1. AgIn5S8 (space group Pmma): ML-r2SCAN meta-GGA hole mass 1.52 m_e
2. RbBaSrMoH6 (space group P-1): ML-r2SCAN meta-GGA hole mass 8.8 m_e
3. BiMo2O7 (space group P21): ML-r2SCAN+rVV10 plasma frequency 1.67 eV
4. fluorite-type CaF2(111)–TiAl(101) interface: ML-r2SCAN+rVV10 with HSE06 band edges electron barrier 2.81 eV
5. Ba8Sr2O (space group C2/m): ML-r2SCAN meta-GGA predicted band gap 0.00 eV
6. Na4Ag2RhCl9 (space group P2/m): ML-r2SCAN+rVV10 predicted band gap 1.58 eV
7. Na4BaCl6 (space group Cmcm): ML-r2SCAN meta-GGA predicted band gap 5.58 eV
8. Ga2Sn2O3 (space group P21/m), (10-1) surface plane: ML-RPBE adsorption energy of CO by RPBE -0.08 eV